Surrogate-model predictions for materials that may not exist (not first-principles results).

ML-r2SCAN predicts that Fe2PdAl (space group F-43m) has an elastic tensor component C44 of 112.6 GPa.

ML-r2SCAN predicts that GaIn7Ir5MnPt2 (space group P4/mmm) has an elastic tensor component C44 of 68.0 GPa.

ML-r2SCAN gives As3CuLuP15Y20 (space group R-3m) an elastic tensor component C44 of 65.7 GPa.

ML-r2SCAN predicts that Al2CuSiSr (space group I4mm) has an elastic tensor component C44 of 65.8 GPa.

ML-r2SCAN predicts that Co6Fe3In6Ir3OsTi9 (space group P-4m2) has an elastic tensor component C44 of 98.8 GPa.

ML-r2SCAN predicts that Ir2PtSiSr (space group P4/nmm) has an elastic tensor component C44 of 67.3 GPa.

ML-r²SCAN+rVV10 gives BiS2Sc4 (space group C2/m) an elastic tensor component C44 of 42.5 GPa.

ML-r2SCAN gives CCeGe3Mn2Ti3 (space group Pm) an elastic tensor component C44 of 83.7 GPa.